Estimated by a model fitted to DFT

zincblende CSi, Si-La pair (Si<sub>i</sub>–La<sub>C</sub>) by ML-estimated HSE -> association energy for La<sub>C</sub>[+1] + Si<sub>i</sub>[+2] → (La<sub>C</sub>-Si<sub>i</sub>)[+3] (positive means attraction) 0.88 eV
2H-MoS2 (P63/mmc), Se on S's site next to Si on S's site by estimated HSE -> association energy for Se<sub>S</sub>[0] + Si<sub>S</sub>[0] → (Se<sub>S</sub>-Si<sub>S</sub>)[0] (positive means attraction) 0.07 eV
HfO<sub>4</sub>Zr (Pc, #7), vacancy-B pair (V<sub>Zr</sub>–B<sub>Hf</sub>), an ordered alloy by ML-predicted HSE (remark: shallow levels aren't counted) -> E(−2/−1) - E<sub>VBM</sub> 1.79 eV
beta-Si3N4 (P63/m), C on Si's site next to Zr on Si's site by ML-predicted HSE -> association energy for Fermi energy at the valence band edge (positive means attraction) 1.03 eV
Si (Fd-3m, #227), Cr<sub>i</sub> migration, diamond-cubic, triply positive by ML-predicted HSE -> migration barrier 1.26 eV
cubic GaAs, C at the As position adjacent to Br at the As position by ML-estimated HSE (remark: shallow levels aren't counted) -> E(−1/+1) - E<sub>VBM</sub> 1.25 eV
TiO2 (I41/amd), Cr migration by the interstitial mechanism, anatase, charge +2 by surrogate r²SCAN -> migration barrier 1.05 eV
O<sub>3</sub>SrTi (I4/mcm, #140), Cd<sub>i</sub> migration, tetragonal, triply positive by ML-estimated r²SCAN -> migration barrier 1.65 eV
Al<sub>2</sub>O<sub>3</sub> (C2/m, #12), Cu<sub>i</sub> migration, θ-phase, doubly positive by ML-r²SCAN -> migration barrier 0.26 eV
O<sub>2</sub>Zr (P4<sub>2</sub>/nmc, #137), W<sub>i</sub> migration, tetragonal, net charge +4 by ML-r²SCAN -> migration barrier 2.54 eV
bixbyite In<sub>2</sub>O<sub>3</sub>, F-Ag pair (F<sub>O</sub>–Ag<sub>In</sub>) by estimated HSE -> association energy for Fermi energy at the conduction band edge (positive means attraction) 1.23 eV
wurtzite OZn (P6<sub>3</sub>mc, #186), Fe-Na pair (Fe<sub>i</sub>–Na<sub>Zn</sub>) by ML-estimated HSE (remark: shallow levels aren't counted) -> E<sub>CBM</sub> - E(0/+1) 0.64 eV
diamond-cubic Ge (Fd-3m), vanadium (V, which isn't a vacancy) on Ge's site next to interstitial F by ML-estimated HSE (remark: shallow levels aren't counted) -> E(−2/0) - E<sub>VBM</sub> 0.74 eV
h-BN (P63/mmc), N on B's site next to Ta on B's site by ML-predicted HSE -> association energy for N<sub>B</sub>[0] + Ta<sub>B</sub>[+1] → (N<sub>B</sub>-Ta<sub>B</sub>)[+1] (positive means attraction) 1.45 eV
zincblende TeZn, W-P pair (W<sub>Zn</sub>–P<sub>Te</sub>) by ML-predicted HSE -> association energy for Fermi energy at the conduction band edge (positive means attraction) -0.06 eV
beta-Ga<sub>2</sub>O<sub>3</sub>, Sc-Mo pair (Sc<sub>Ga</sub>–Mo<sub>Ga</sub>) by surrogate HSE -> association energy for neutral defects (positive means attraction) 0.05 eV
sphalerite (SZn), F-Al pair (F<sub>S</sub>–Al<sub>Zn</sub>) by estimated HSE -> association energy for Al<sub>Zn</sub>[+1] + F<sub>S</sub>[+1] → (Al<sub>Zn</sub>-F<sub>S</sub>)[+2] (positive means attraction) -0.34 eV
GeO<sub>2</sub> (P3<sub>1</sub>21, #152), Sb<sub>i</sub> migration, α-quartz, singly negative by ML-r²SCAN -> migration barrier 0.92 eV
ceria (CeO2) (Fm-3m), Be on Ce's site next to W on Ce's site by estimated HSE (remark: shallow levels aren't counted) -> E(−2/−1) - E<sub>VBM</sub> 3.26 eV
α-quartz O<sub>2</sub>Si, vacancy-Nb pair (V<sub>Si</sub>–Nb<sub>Si</sub>) by estimated HSE -> association energy for Fermi energy at the conduction band edge (positive means attraction) 0.17 eV
CaF<sub>2</sub> (Fm-3m, #225), Si<sub>i</sub> migration, fluorite-type, doubly positive by estimated HSE -> migration barrier 1.54 eV
C (Fd-3m, #227), interstitial vanadium diffusion, diamond-cubic, doubly positive by ML-predicted r²SCAN -> migration barrier 2.34 eV
wurtzite BeO, Ta-Cl pair (Ta<sub>Be</sub>–Cl<sub>O</sub>) by ML-estimated HSE -> association energy for Cl<sub>O</sub>[+1] + Ta<sub>Be</sub>[−1] → (Cl<sub>O</sub>-Ta<sub>Be</sub>)[0] (positive means attraction) 2.04 eV
HfO<sub>2</sub> (Pca2<sub>1</sub>, #29), Co<sub>i</sub> migration, polar orthorhombic, singly positive by ML-predicted HSE -> migration barrier 2.08 eV
cubic AsB (F-43m, #216), Cr-Fe pair (Cr<sub>i</sub>–Fe<sub>B</sub>) by estimated HSE (remark: shallow levels aren't counted) -> E(0/+2) - E<sub>VBM</sub> 0.16 eV
GaInO<sub>4</sub>Zn (P2/m, #10), La-B pair (La<sub>Ga</sub>–B<sub>In</sub>), an ordered alloy by estimated HSE (remark: shallow levels aren't counted) -> E<sub>CBM</sub> - E(+1/+2) 2.77 eV
zinc-blende ZnSe (F-43m), C on Se's site next to Nb on Zn's site by ML-HSE -> association energy for C<sub>Se</sub>[−2] + Nb<sub>Zn</sub>[+1] → (C<sub>Se</sub>-Nb<sub>Zn</sub>)[−1] (positive means attraction) 1.3 eV
AlAs (F-43m, #216), Br<sub>i</sub> migration, zinc-blende, singly positive by ML-estimated HSE -> migration barrier 1.42 eV
ZB InP, N-F pair (N<sub>P</sub>–F<sub>P</sub>) by ML-predicted HSE (remark: shallow levels aren't counted) -> E(0/+1) - E<sub>VBM</sub> 0.94 eV
Si<sub>2</sub>Ti (Fddd, #70), Si-vacancy-assisted migration of Si-site Nb, C54 by surrogate r²SCAN -> migration barrier 1.49 eV
MgO (Fm-3m, #225), Cl<sub>i</sub> migration, rock-salt, singly positive by ML-r²SCAN -> migration barrier 1.16 eV
N<sub>2</sub>OSi<sub>2</sub> (Cmc2<sub>1</sub>, #36), vacancy-S pair (V<sub>N</sub>–S<sub>N</sub>) by ML-estimated HSE -> association energy for neutral defects (positive means attraction) 3.44 eV